# Learned estimates of DFT results for real and hypothetical materials

KYS2O8 (space group P-1, #2); ML-r2SCAN+U; hole mass 9 m_e
amorphous Te47Se26Ge14Ga13; ML-r2SCAN (remark: a learned potential made the glass); static dielectric constant 20
magnesium in nickel at 550 K; ML-r2SCAN; free energy of segregation to grain boundaries -0.6 eV
Ni3AgSb8 (space group P4/nmm); ML-r2SCAN; formation energy -0.1 eV per atom